{"formula": "NbGa5", "sg": "F-43m, no. 216", "xc": "ML-r2SCAN", "energy of the lowest plasmon mode [eV]": 15.2}
{"formula": "YCuSi", "sg": "P-6m2", "xc": "ML-r2SCAN", "energy of the lowest plasmon mode [eV]": 14.7}
{"formula": "La3Pd2Bi4", "sg": "C2/m", "xc": "ML-r2SCAN", "energy of the lowest plasmon mode [eV]": 12.1}
{"formula": "OsPd3As8", "sg": "R-3, no. 148", "xc": "ML-r2SCAN", "energy of the lowest plasmon mode [eV]": 19.4}
{"formula": "ThPdNiAu", "sg": "I-4m2, no. 119", "xc": "ML-r2SCAN", "energy of the lowest plasmon mode [eV]": 12.0}
{"formula": "Sc2PdGa", "sg": "Fm-3m", "xc": "ML-r2SCAN", "energy of the lowest plasmon mode [eV]": 13.0}
{"formula": "YCuZnIn", "sg": "F-43m, no. 216", "xc": "ML-r2SCAN", "energy of the lowest plasmon mode [eV]": 13.1}
{"formula": "Sr3Ag2In3", "sg": "Cmcm", "xc": "ML-r2SCAN", "energy of the lowest plasmon mode [eV]": 10.2}
{"formula": "AgGe2Sn2", "sg": "P4/mbm, no. 127", "xc": "ML-r2SCAN", "energy of the lowest plasmon mode [eV]": 13.8}
{"formula": "Ta2PdAg", "sg": "P4/mmm, no. 123", "xc": "ML-r2SCAN", "energy of the lowest plasmon mode [eV]": 13.3}
{"formula": "AgGaSn", "sg": "P4/nmm, no. 129", "xc": "ML-r2SCAN", "energy of the lowest plasmon mode [eV]": 12.3}
{"formula": "Ba2Pd6GeTe", "sg": "C2/m, no. 12", "xc": "ML-r2SCAN", "energy of the lowest plasmon mode [eV]": 10.3}